Q: What does ML-DD-RSH-CAM give for F on O's site in V2O5 (space group Pmmn) (remark: further charges may be stable)?
A: The (0/+) level relative to the valence band maximum is 2.34 eV.

Q: What does ML-HSE give for the H_i defect in copper tantalum telluride (space group No. 215) (remark: further charges may be stable)?
A: The (0/+) level relative to the valence band maximum is 0.55 eV.

Task: estimate the ML-HSE result for the Ba_i defect in barium niobium nitride (Ba2NbN3) (space group No. 15) (remark: further charges may be stable).
Answer: (0/+) level relative to the valence band maximum 2.52 eV

Task: estimate the ML-HSE result for Cd on Te's site in ZnCd7Te8 (space group F-43m) (remark: further charges may be stable).
Answer: (0/+) level relative to the valence band maximum 1.04 eV

Q: What does ML-r2SCAN with HSE06 band edges give for the Zn_Li defect in lithium tantalum oxide (Li7TaO6) (space group No. 146) (remark: further charges may be stable)?
A: The (0/+) level relative to the valence band maximum is 4.88 eV.

Task: estimate the ML-DD-RSH-CAM result for the F_O defect in strontium metaniobate (space group No. 55) (remark: further charges may be stable).
Answer: (0/+) level relative to the valence band maximum 4.52 eV

Q: What does ML-r2SCAN with HSE06 band edges give for La on Al's site in PKU-5 (Al4B6O15) (remark: further charges may be stable)?
A: The (0/+) level relative to the valence band maximum is 1.38 eV.

Task: estimate the ML-HSE result for the Cr_Si defect in BeLa2SiO6 (space group No. 225) (remark: further charges may be stable).
Answer: (0/+) level relative to the valence band maximum 0.77 eV

Q: What does ML-HSE give for the Se_F defect in cesium hexafluorogermanate (space group No. 164) (remark: further charges may be stable)?
A: The (0/+) level relative to the valence band maximum is 3.63 eV.

Task: estimate the ML-HSE result for F on Te's site in InSiTe3 (space group C2/m) (remark: further charges may be stable).
Answer: (0/+) level relative to the valence band maximum 1.03 eV

Q: What does ML-r2SCAN with HSE06 band edges give for S on F's site in ErMoO4F (space group P21/c) (remark: further charges may be stable; 4f levels left out)?
A: The (0/+) level relative to the valence band maximum is 3.11 eV.

Q: What does ML-r2SCAN+rVV10 with HSE06 band edges give for the V_Se defect in bismuth selenide (space group No. 11) (remark: further charges may be stable)?
A: The (0/+) level relative to the valence band maximum is 1.03 eV.

Task: estimate the ML-r2SCAN+rVV10 with HSE06 band edges result for samarium substituting for silver in Ag2BeSnSe4 (space group I-4, No. 82) (remark: further charges may be stable; 4f levels left out).
Answer: (0/+) level relative to the valence band maximum 1.15 eV

Q: What does ML-HSE give for S on Cd's site in CdBeS2 (space group Pmc21) (remark: further charges may be stable)?
A: The (0/+) level relative to the valence band maximum is 0.70 eV.

Task: estimate the ML-HSE result for Ga on N's site in Ca3GaN3 (space group P21/c) (remark: further charges may be stable).
Answer: (0/+) level relative to the valence band maximum 1.49 eV

Q: What does ML-HSE give for the V_As defect in potassium cadmium tin arsenide (K8Cd7SnAs8) (space group No. 19) (remark: further charges may be stable)?
A: The (0/+) level relative to the valence band maximum is 0.79 eV.

Task: estimate the ML-r2SCAN with HSE06 band edges result for the F_i defect in silver zirconium fluoride (Ag2ZrF6) (space group No. 136) (remark: further charges may be stable).
Answer: (0/+) level relative to the valence band maximum 0.62 eV

Q: What does ML-DD-RSH-CAM give for the Ru_B defect in NbCsB2O6 (space group No. 31) (remark: further charges may be stable)?
A: The (0/+) level relative to the valence band maximum is 4.04 eV.

Q: What does ML-DD-RSH-CAM give for the H_i defect in gallium titanium oxide (Ga2TiO5) (space group No. 62) (remark: further charges may be stable)?
A: The (0/+) level relative to the valence band maximum is 4.88 eV.

Q: What does ML-HSE give for the S_i defect in BaSb2S6 (space group No. 162) (remark: further charges may be stable)?
A: The (0/+) level relative to the valence band maximum is 0.89 eV.

Task: estimate the ML-DD-RSH-CAM result for the Zn_C defect in silicon carbide (space group No. 156) (remark: further charges may be stable).
Answer: (0/+) level relative to the valence band maximum 1.63 eV

Task: estimate the ML-r2SCAN with HSE06 band edges result for the H_i defect in titanium tin oxide (TiSnO4) (space group No. 8) (remark: further charges may be stable).
Answer: (0/+) level relative to the valence band maximum 3.17 eV

Q: What does ML-HSE give for Fe on Ca's site in Ca2Sb2O7 (space group Imma) (remark: further charges may be stable)?
A: The (0/+) level relative to the valence band maximum is 2.10 eV.

Q: What does ML-r2SCAN+rVV10 with HSE06 band edges give for the Sb_Ge defect in Cs3Ge8Bi (space group No. 164) (remark: further charges may be stable)?
A: The (0/+) level relative to the valence band maximum is 0.89 eV.